Properties predicted by machine learning for materials that may not exist:

Calculations on a β-Ga0.75Al1.25O3/β-Al1.25In0.5Ga0.25O3 heterostructure, strained to β-Al0.25Ga1.75O3 (010) with an ML model of a dielectric-dependent hybrid + SOC (remark: this method failed a lab check) yield an electron barrier from the first layer into the second of -0.96 eV. Calculations on a β-In0.25Al0.75GaO3/β-Al1.25In0.25Ga0.5O3 heterostructure, strained to β-Al0.75Ga1.25O3 (010) with an ML model of a dielectric-dependent hybrid + SOC (remark: this method failed a lab check) yield an electron barrier from the first layer into the second of 0.24 eV. With an ML model of a dielectric-dependent hybrid + SOC, we obtain for β-In0.25Ga1.75O3/β-Al1.25Ga0.75O3 on β-Ga2O3(001) (remark: this method failed a lab check) an electron barrier from the first layer into the second of 1.25 eV. With an ML model of a dielectric-dependent hybrid + SOC, we obtain for an Ag0.5K0.5TaO3/SrZrO3 heterostructure, strained to BiAl0.5Y0.5O3 (001) (remark: this method failed a lab check) an electron barrier from the first layer into the second of 1.75 eV.